Surrogate-model predictions

1. ferroelectric orthorhombic HfO2, P_{O}–Te_{O} pair: ML-predicted HSE06 hybrid DFT binding energy (positive if they attract) (Fermi level at the conduction band's bottom) 0.48 eV